Q: What does ML-r2SCAN give for BaGa3Pt in Cmcm?
A: The shear modulus is 37.4 GPa.

Q: What does ML-r²SCAN+rVV10 give for MoPdTi2 in P4/mmm?
A: The shear modulus is 55 GPa.

Task: estimate the ML-r2SCAN result for Ca4ThTiTe4O4 in Cmmm.
Answer: shear modulus 29.4 GPa

Q: What does ML-r2SCAN give for AgAu4Th5 in P4/mmm?
A: The shear modulus is 25.7 GPa.

Task: estimate the ML-r²SCAN+rVV10 result for Cu4PN3O12F4 in P-1.
Answer: shear modulus 16.4 GPa

Q: What does ML-r2SCAN give for Ga2O2Ti in P-1?
A: The shear modulus is 41.4 GPa.

Q: What does ML-r2SCAN give for Mg2S8TiY3 in Cc?
A: The shear modulus is 29.7 GPa.

Q: What does ML-r2SCAN give for K2O8P2Pd in C2?
A: The shear modulus is 24.3 GPa.